{"formula": "CsGeSbBr6", "sg": "P21", "xc": "ML-r2SCAN+rVV10", "effective mass of holes [mₑ]": 0.81}